Estimated by a model fitted to DFT

Within ML-estimated r2SCAN+rVV10, a film of pentatitanium trisilicide (10-10) on tetrapalladium sulfide (001) is found to have a work of separation W_sep of 4.75 J/m2.
Within ML-estimated r2SCAN+rVV10, a film of zirconium monosilicide (001) on Ag2BaSnS4(010) (remark: this method failed a lab check: work of separation) is found to have a work of separation W_sep of 1.48 J/m2.